Estimated by a model fitted to DFT

formula & space group & system & functional & binding energy (positive means attraction) for neutral defects [eV] \\
\hline
Si2N2O & Cmc21 & C on Si's site next to W on Si's site & ML-estimated HSE06 & 0.68 \\